Compound & Space group & Case & Functional & Defect formation energy [eV] \\
\hline
TiV2O6 & P41212 & neutral O vacancy, O-rich & ML-r2SCAN & 3.7 \\